Estimated by a model fitted to DFT

Compound & Method & Remark & Ideal work of separation (W_sep) [J/m2] \\
\hline
CuSe₂(010)/tetragonal HfO₂(100) interface & ML-predicted r²SCAN+rVV10 & this method failed a lab check: work of separation & 0.7 \\
hexagonal MoS₂(0001)/K₃Bi(101̄0) interface & ML-predicted r²SCAN+rVV10 & - & 0.35 \\